Machine-learning estimates, not calculations

orthorhombic Cu3Ge (100) on a tetragonal CrO2 (101) substrate by surrogate r2SCAN+rVV10 => ideal work of separation (W_sep) 1.62 J/m²
cubic ZrB12 (110) on an orthorhombic antiperovskite Sr3SiO (100) substrate by surrogate r2SCAN+rVV10 (remark: this method failed a lab check: work of separation) => ideal work of separation (W_sep) 2.26 J/m²
Fm-3m Ir(100) on Pnma CsPbBr3(010) by surrogate r2SCAN+rVV10 (remark: this method failed a lab check: work of separation) => ideal work of separation (W_sep) 1.25 J/m²
hexagonal Pd2Si (10-10) on a monoclinic ZnWO4 (111) substrate by surrogate r2SCAN+rVV10 (remark: this method failed a lab check: work of separation) => ideal work of separation (W_sep) 1.21 J/m²
Pm-3m KMgH3(110) on Pbam Bi2Al4O9(010) by surrogate r2SCAN+rVV10 => ideal work of separation (W_sep) 0.58 J/m²
bcc Na (100) on a C15 YNi2 (110) substrate by surrogate r2SCAN+rVV10 => ideal work of separation (W_sep) 1.22 J/m²
orthorhombic AuSn4 (010) on a tetragonal Mn2Au (001) substrate by surrogate r2SCAN+rVV10 => ideal work of separation (W_sep) 2.53 J/m²
I4/m Zr5Te4(110) on P4/nmm BaHCl(001) by surrogate r2SCAN+rVV10 (remark: this method failed a lab check: work of separation) => ideal work of separation (W_sep) 0.33 J/m²
C15 ZrW2 (110) on a hexagonal ZnO (11-20) substrate by surrogate r2SCAN+rVV10 (remark: this method failed a lab check: work of separation) => ideal work of separation (W_sep) 3.16 J/m²
orthorhombic Pd3Te2 (021) on a bcc Ta (110) substrate by surrogate r2SCAN+rVV10 => ideal work of separation (W_sep) 3.75 J/m²
fcc Pd (111) on a trigonal MgAl2C2 (10-11) substrate by surrogate r2SCAN+rVV10 (remark: this method failed a lab check: work of separation) => ideal work of separation (W_sep) 2.68 J/m²
orthorhombic Y3Ge5 (001) on a tetragonal Ba2ZrO4 (001) substrate by surrogate r2SCAN+rVV10 (remark: this method failed a lab check: work of separation) => ideal work of separation (W_sep) 0.68 J/m²
tetragonal BaTiO3 (100) on a cubic RbGeI3 (100) substrate by surrogate r2SCAN+rVV10 => ideal work of separation (W_sep) 0.68 J/m²
hexagonal NiSb (10-11) on a cubic Ir (100) substrate by surrogate r2SCAN+rVV10 => ideal work of separation (W_sep) 3.59 J/m²
F-43m ZnTe(111)B on Fm-3m PbSe(111) by surrogate r2SCAN+rVV10 => ideal work of separation (W_sep) 0.69 J/m²
β-KBiS2 (11-20) on a 4H-CdBr2 (0001) [4H polytype] substrate by surrogate r2SCAN+rVV10 => ideal work of separation (W_sep) 0.27 J/m²
tetragonal TiAl3 (001) on a tetragonal Sn (101) substrate by surrogate r2SCAN+rVV10 => ideal work of separation (W_sep) 2.32 J/m²
cubic CoAl (110) on a fcc Au (100) substrate by surrogate r2SCAN+rVV10 => ideal work of separation (W_sep) 3.08 J/m²
Sn (100) on a ZrO2 (111) (baddeleyite type) substrate by surrogate r2SCAN+rVV10 (remark: this method failed a lab check: a work of adhesion's change between two substrates) => separation work 0.46 J/m²
Rh(111) on TaN-ended TaN(0001) (ε-TaN structure) by surrogate r2SCAN+rVV10 (remark: this method has passed no lab check, and failed one on pairs that react) => separation work 3.18 J/m²
Fm-3m LaTe(100) on P63/mmc Ti2InN(10-10) by surrogate r2SCAN+rVV10 => ideal work of separation (W_sep) 1.04 J/m²
trigonal Ta2C (10-10) on a trigonal IrGe4 (10-11) substrate by surrogate r2SCAN+rVV10 => ideal work of separation (W_sep) 3.74 J/m²
orthorhombic V3B4 (001) on an orthorhombic Cs2P3 (001) substrate by surrogate r2SCAN+rVV10 (remark: this method failed a lab check: work of separation) => ideal work of separation (W_sep) 0.26 J/m²
I4/mcm CoSn2(101) on P63/mmc Ru(10-10) by surrogate r2SCAN+rVV10 => ideal work of separation (W_sep) 3.28 J/m²
P212121 BaSiO3(001) on P63/mmc InSe(0001) by surrogate r2SCAN+rVV10 => ideal work of separation (W_sep) 0.29 J/m²
hexagonal MoTe2 (0001) on a trigonal Sm2O2S (01-11) substrate by surrogate r2SCAN+rVV10 => ideal work of separation (W_sep) 0.28 J/m²
hexagonal TaB2 (10-11) on a body-centered tetragonal In (001) substrate by surrogate r2SCAN+rVV10 => ideal work of separation (W_sep) 1.59 J/m²
Cu3Au-type PaIr3 (110) on a cubic LaS (100) substrate by surrogate r2SCAN+rVV10 => ideal work of separation (W_sep) 2.57 J/m²
P6/mmm YSi2(10-10) on Fm-3m KI(100) by surrogate r2SCAN+rVV10 (remark: this method failed a lab check: work of separation) => ideal work of separation (W_sep) 0.28 J/m²
rhombohedral Ni3S2 (10-11) on a hexagonal PtSn (10-10) substrate by surrogate r2SCAN+rVV10 => ideal work of separation (W_sep) 1.16 J/m²
monoclinic Hf2Te (001) on a cubic MgPd (110) substrate by surrogate r2SCAN+rVV10 => ideal work of separation (W_sep) 1.45 J/m²
Zn (0001) on a Co-terminated FeSi-structured CoSi (111) substrate by surrogate r2SCAN+rVV10 (remark: this method has passed no lab check, and failed one on pairs that react) => separation work 2.05 J/m²